Machine-learning estimates, not calculations

## hexagonal La2O3 [P-3m1], In on La's site next to N on O's site
surrogate HSE06 results
charge-neutral pair binding energy: 0.28 eV